A fitted model's guesses for possibly hypothetical materials.

We ran ML-r2SCAN+rVV10 with HSE06 band edges on a film of Os(0001) on rock salt-structured CaO(110) and found that its n-SBH is 2.3 eV.
When vanadium palladium antimonide (V<sub>2</sub>Pd<sub>8</sub>Sb) (space group P2<sub>1</sub>, #4) is calculated with ML-r2SCAN meta-GGA, the bulk resistivity at room temperature is 87 μΩ·cm.
When the LaSn<sub>3</sub>/6H-SiC(0001) metal-semiconductor junction is calculated with ML-r2SCAN with HSE06 band edges (remark: this method failed a lab check), the n-SBH is 1.1 eV.
We ran ML-r2SCAN with HSE06 band edges on a H interstitial (H<sub>i</sub>) in O<sub>7</sub>P<sub>2</sub>Zn<sub>2</sub> (space group C2/c, #15) (in the growth that favours it most) (remark: further charges may be stable) and found that its formation energy ΔE<sub>f</sub> with the Fermi level at the center of the bandgap is 0.9 eV.
We ran ML-r2SCAN+rVV10 with HSE06 band edges on the trigonal Si<sub>3</sub>N<sub>4</sub>(10-10)/ZnCN<sub>2</sub>(110) interface and found that its valence-band edge of Si<sub>3</sub>N<sub>4</sub> above that of ZnCN<sub>2</sub> is 0.3 eV.
When Lu4Si2PO8Cl (space group P21) is calculated with ML-HSE06 hybrid DFT, the predicted E<sub>gap</sub> is 3.1 eV.
We ran ML-r2SCAN+U on HoMnO3 (space group P63cm) and found that its incompressibility is 173 GPa.
When GdO<sub>28</sub>Sn<sub>2</sub>TaV<sub>8</sub> (space group Pc, #7) is calculated with ML-r2SCAN meta-GGA, the m<sub>e</sub>* is 3 mₑ.
When a Ge<sub>9</sub>Pb<sub>8</sub>SnTe<sub>18</sub>(11-20) slab (space group R3m, #160) (from the bulk band edges) is calculated with ML-r2SCAN+rVV10, the VBM depth below vacuum is 4.6 eV.
We ran ML-r2SCAN+rVV10 on Co<sub>2</sub>GeTe<sub>5</sub> (space group P6<sub>3</sub>/mmc, #194) and found that its shear modulus G is 21 GPa.
We ran ML-r2SCAN+rVV10 on CoHLa<sub>3</sub> (space group Pm-3m, #221) and found that its shear modulus G is 19 GPa.
We ran ML-r2SCAN meta-GGA on barium calcium vanadium nitride (Ba<sub>3</sub>CaV<sub>2</sub>N<sub>6</sub>) (space group P-3m1, #164) and found that its hole mass is 1.3 mₑ.
When Li incorporated on the Zn sublattice (LiZn) in B3 OZn is calculated with an ML model of the study of a defect (r2SCAN, against HSE06's band edges) (remark: further charges may be stable), the defect formation energy E<sub>f</sub> (E<sub>F</sub> at midgap, most favorable chemical potentials) is 0.8 eV.
When the RhTe/AlN(10-10) metal-semiconductor junction is calculated with ML-r2SCAN meta-GGA, the energy per unit interface area is 2.1 J/m^2.
When tantalum molybdenum boride (TaMoB<sub>3</sub>) (space group Cmcm, #63) is calculated with ML-DFT (PBEsol), the shear modulus G is 223 GPa.
We ran an ML model of a learned potential on amorphous Sr54Si36Al10 oxide and found that its density is 3.7 g/cm³.
We ran ML-r2SCAN+rVV10 with HSE06 band edges on the BaF<sub>2</sub>(111)/Gd<sub>3</sub>BiO<sub>3</sub>(001) interface (remark: 4f levels left out) and found that its valence-band edge of BaF<sub>2</sub> above that of Gd<sub>3</sub>BiO<sub>3</sub> is -7.2 eV.
When a Ba<sub>4</sub>Lu<sub>2</sub>S<sub>5</sub>Sc<sub>2</sub>Se<sub>5</sub>(310) slab (space group P422, #89) (from the bulk band edges) is calculated with ML-HSE06 hybrid DFT, the VBM depth below vacuum is 5.2 eV.
We ran ML-r2SCAN meta-GGA on a crystalline TaWN<sub>2</sub> gate on a-HfSiO<sub>4</sub>, with 2 interfacial O atoms per nm² (remark: a learned potential made the glass; this method failed a lab check) and found that its effective work function (EWF) is 5.5 eV.
We ran ML-HSE06 hybrid DFT on the (11-20) surface of La(HCO2)3 (space group R3m) (from the bulk band edges) and found that its VBM depth below vacuum is 7.3 eV.
We ran ML-r2SCAN+U on FMo<sub>4</sub>O<sub>11</sub> (space group Pc, #7) (at 300 K) and found that its isotopically pure lattice thermal conductivity is 3 W/m-K.
When amorphous Hf46B39P15 oxide is calculated with ML-r2SCAN with HSE06's shift (remark: a learned potential made the glass; this method failed a lab check), the predicted optical band gap (Tauc) is 6.1 eV.
When strontium ruthenium oxide (Sr<sub>7</sub>Ru<sub>8</sub>O<sub>24</sub>) (space group P4/mmm, #123) is calculated with ML-HSE06 hybrid DFT, the predicted E<sub>gap</sub> is 0.0 eV.
We ran ML-r2SCAN meta-GGA on a (021)-oriented surface of strontium gadolinium aluminum oxide (Sr<sub>6</sub>Gd<sub>12</sub>Al<sub>12</sub>O<sub>41</sub>) (space group Cm, #8) and found that its VBM depth below vacuum is 3.4 eV.
We ran ML-r2SCAN+rVV10 on bilayer MgAsSe3 (remark: this method failed a lab check) and found that its work of separation is 0.24 J/m^2.
We ran ML-r2SCAN meta-GGA on Ge<sub>3</sub>Mg<sub>13</sub>S<sub>17</sub>Zn (space group P4<sub>1</sub>2<sub>1</sub>2, #92) and found that its total (electronic + ionic) dielectric constant is 29.
When a BiSc0.5Al0.5O3/Pb0.5Ca0.5SnO3 heterostructure, pseudomorphic on GdScO3(001) is calculated with an ML model of a dielectric-dependent hybrid with spin–orbit coupling (remark: this method failed a lab check), the conduction-band edge of Ca<sub>0.5</sub>Pb<sub>0.5</sub>SnO<sub>3</sub> above that of BiAl<sub>0.5</sub>Sc<sub>0.5</sub>O<sub>3</sub> is 0.2 eV.
We ran ML-r2SCAN meta-GGA on intermetallic Er<sub>2</sub>ZrBi<sub>2</sub> (space group Imm2, #44) (remark: 4f levels left out) and found that its predicted E<sub>gap</sub> is 0.0 eV.
We ran an ML model of the study of adsorption in HSE06 (starting from r2SCAN's structures) on a (14-1)-oriented surface of magnesium zinc mercury selenide (MgZn<sub>7</sub>Hg<sub>4</sub>Se<sub>12</sub>) (space group P-1, #2) and found that its ΔE_H* (HSE06) is 1.0 eV.
We ran ML-r2SCAN+rVV10 on amorphous Cu82Si18 oxynitride with 20% N (remark: a learned potential made the glass) and found that its elastic modulus is 76 GPa.
When CaO<sub>9</sub>Si<sub>4</sub> (space group P-6c2, #188) is calculated with ML-r2SCAN meta-GGA, the direction-averaged phonon thermal conductivity of the isotopically pure crystal at 300 K from the Boltzmann transport equation with r2SCAN is 5 W/m-K.
We ran ML-r2SCAN meta-GGA on HfRhSi2 (space group P2/m) and found that its predicted E<sub>gap</sub> is 0.0 eV.